Estimated by a model fitted to DFT

rhombohedral AlF3(0001) with a hexagonal LiPd(10-10) overlayer
functional: ML-predicted r2SCAN+rVV10
remark: this method failed a lab check: work of separation
work of separation: 1.4 J/m²

Al(111) on KBr(001) (rock salt structure)
functional: ML-predicted r2SCAN+rVV10
remark: this method failed a lab check: a work of adhesion's change between two substrates
work of separation: 0.28 J/m²

tetragonal NbP(001) with a cubic Mo3Si(100) overlayer
functional: ML-predicted r2SCAN+rVV10
work of separation: 5.19 J/m²

orthorhombic PtF4(100) with a tetragonal Bi2OS2(001) overlayer
functional: ML-predicted r2SCAN+rVV10
work of separation: 1.15 J/m²

rhombohedral LaAlO3(01-12) with a rhombohedral Y2C(0001) overlayer
functional: ML-predicted r2SCAN+rVV10
remark: this method failed a lab check: work of separation
work of separation: 1.3 J/m²

I4/m Ti5Te4(100) on F-43m ErNiSb(110)
functional: ML-predicted r2SCAN+rVV10
remark: this method failed a lab check: work of separation
work of separation: 1.05 J/m²

I-42m Cu2ZnSiTe4(001) on Fm-3m GeTe(100)
functional: ML-predicted r2SCAN+rVV10
work of separation: 0.59 J/m²

Pm-3n Nb3Te(100) on Fm-3m Rb2S(110)
functional: ML-predicted r2SCAN+rVV10
remark: this method failed a lab check: work of separation
work of separation: 1.11 J/m²